| Crystal | Space group | Functional | Formation energy from the elements [eV/atom] |
|---|---|---|---|
| LaMnO4 | P21/c | ML-r2SCAN+U | -2.60 |
| lanthanum rhodium iridium antimonide LaRhIrSb$_{2}$ | P4/nmm, tetragonal | ML-r2SCAN | -0.88 |
| indium bismuth lead oxide In$_{4}$Bi$_{2}$Pb$_{3}$O$_{15}$ | P4/nnc, tetragonal | ML-r2SCAN+U | -1.41 |
| Co$_{8}$Tm$_{7}$ErSi$_{7}$C | C2, monoclinic | ML-r2SCAN | -0.69 |